{"formula": "RbScO2", "sg": "R-3m", "xc": "ML-r²SCAN", "mean lattice thermal conductivity with one isotope of each element at 300 K by the Boltzmann equation in r2SCAN [W/(m K)]": 8}
{"formula": "YInSe3", "sg": "Pnma", "case": "temperature: 300", "xc": "ML-r²SCAN", "mean lattice thermal conductivity with one isotope of each element at 300 K by the Boltzmann equation in r2SCAN [W/(m K)]": 1.1}
{"formula": "ordered Si0.5Sn0.5", "sg": "I-4m2", "xc": "ML-r²SCAN", "mean lattice thermal conductivity with one isotope of each element at 300 K by the Boltzmann equation in r2SCAN [W/(m K)]": 41}
{"formula": "Li4P2Se9", "sg": "C2/c", "xc": "ML-r²SCAN+rVV10", "mean lattice thermal conductivity with one isotope of each element at 300 K by the Boltzmann equation in r2SCAN [W/(m K)]": 0.7}
{"formula": "CsCr3S3", "sg": "P63/m", "case": "temperature: 300", "xc": "ML-r²SCAN+rVV10", "mean lattice thermal conductivity with one isotope of each element at 300 K by the Boltzmann equation in r2SCAN [W/(m K)]": 4}
{"formula": "La3YSi4O13", "sg": "P-1", "xc": "ML-r²SCAN", "mean lattice thermal conductivity with one isotope of each element at 300 K by the Boltzmann equation in r2SCAN [W/(m K)]": 2.2}
{"formula": "Nb2Tl5Ag3Se4S9", "sg": "C2/c", "case": "at 300 K", "xc": "ML-r²SCAN+rVV10", "isotopically pure lattice thermal conductivity [W/(m K)]": 0.31}
{"formula": "Cu2ZnGeS4", "sg": "I-42m", "xc": "ML-r²SCAN+rVV10", "mean lattice thermal conductivity with one isotope of each element at 300 K by the Boltzmann equation in r2SCAN [W/(m K)]": 10}
{"formula": "Hf3Si4Ru2O18", "sg": "P-31m", "xc": "ML-r²SCAN", "mean lattice thermal conductivity with one isotope of each element at 300 K by the Boltzmann equation in r2SCAN [W/(m K)]": 11}
{"formula": "Be3SiP2S2", "sg": "P-4m2", "case": "temperature: 300", "xc": "ML-r²SCAN", "mean lattice thermal conductivity with one isotope of each element at 300 K by the Boltzmann equation in r2SCAN [W/(m K)]": 113}
{"formula": "Ra8Sr3Li8P6N4", "sg": "P-1", "case": "at 300 K", "xc": "ML-r²SCAN", "isotopically pure lattice thermal conductivity [W/(m K)]": 1.0}
{"formula": "Tl2GeF6", "sg": "Fm-3m", "case": "at 300 K", "xc": "ML-r²SCAN", "isotopically pure lattice thermal conductivity [W/(m K)]": 0.6}
{"formula": "Mg2CoO4", "sg": "Fd-3m", "case": "at 300 K", "xc": "ML-r²SCAN+U", "isotopically pure lattice thermal conductivity [W/(m K)]": 27}
{"formula": "Mg4Se3SO", "sg": "P-43m", "case": "temperature: 300", "xc": "ML-r²SCAN", "mean lattice thermal conductivity with one isotope of each element at 300 K by the Boltzmann equation in r2SCAN [W/(m K)]": 7}
{"formula": "CaZn4O5", "sg": "I-4m2", "case": "at 300 K", "xc": "ML-r²SCAN", "isotopically pure lattice thermal conductivity [W/(m K)]": 15}
{"formula": "Sc3FeCuO7", "sg": "Pm", "case": "at 300 K", "xc": "ML-r²SCAN+U", "isotopically pure lattice thermal conductivity [W/(m K)]": 7}
{"formula": "K6OTe2", "sg": "P-3m1", "case": "at 300 K", "xc": "ML-r²SCAN+rVV10", "isotopically pure lattice thermal conductivity [W/(m K)]": 1.0}
{"formula": "Ta3TeBr7", "sg": "P4/mmm", "case": "at 300 K", "xc": "ML-r²SCAN+rVV10", "isotopically pure lattice thermal conductivity [W/(m K)]": 2.6}
{"formula": "NaTi2(NO4)3", "sg": "P1", "case": "at 300 K", "xc": "ML-r²SCAN", "isotopically pure lattice thermal conductivity [W/(m K)]": 0.9}
{"formula": "Ba3Sr9Sc8Te4O36", "sg": "P63mc", "case": "at 300 K", "xc": "ML-r²SCAN+U", "isotopically pure lattice thermal conductivity [W/(m K)]": 1.6}
{"formula": "Sr2Si2SbP3", "sg": "C2", "xc": "ML-r²SCAN", "mean lattice thermal conductivity with one isotope of each element at 300 K by the Boltzmann equation in r2SCAN [W/(m K)]": 1.4}
{"formula": "TbSc6AlO13", "sg": "Pnma", "xc": "ML-r²SCAN", "mean lattice thermal conductivity with one isotope of each element at 300 K by the Boltzmann equation in r2SCAN [W/(m K)]": 3.0}
{"formula": "Cu2FeAlO5", "sg": "Ima2", "case": "at 300 K", "xc": "ML-r²SCAN+U", "isotopically pure lattice thermal conductivity [W/(m K)]": 7}
{"formula": "SeAlSi", "sg": "Pnma", "case": "at 300 K", "xc": "ML-r²SCAN", "isotopically pure lattice thermal conductivity [W/(m K)]": 17}